Formula	Space group	System	Functional	Ionization energy [eV]
SnS2	No. 12	(31-2) facet, from the bulk band edges	ML-r2SCAN+rVV10	6.7
NiGeF6	No. 148	(01-12) facet, from the bulk band edges	ML-HSE	10.9
C6H18I6N2Pb	No. 14	(011) facet, from the bulk band edges	ML-HSE	5.9
CdSb4Se7	P-3m1	(02-21) surface, from the bulk band edges	ML-HSE	4.9
Si	No. 227	(111) facet, from the bulk band edges	ML-HSE	5.2
KAlS2	I4/mcm	(110) surface, from the bulk band edges	ML-HSE	4.1
Al2GeSe	Pna21	(100) surface, from the bulk band edges	ML-r2SCAN+rVV10	5.3
CrScO3	No. 167	(10-14) facet, from the bulk band edges	ML-r2SCAN+U	6.1
LaYMg3Sn3Mo2N12	Pbca	(101) surface, from the bulk band edges	ML-HSE	5.4
TaBO4	No. 141	(112) facet, from the bulk band edges	ML-r²SCAN	8.2
Zr3(PO4)4(O2)2	No. 2	(101) facet, from the bulk band edges	ML-r²SCAN	8.1
GaO2	No. 15	(100) facet, from the bulk band edges	ML-HSE	8.2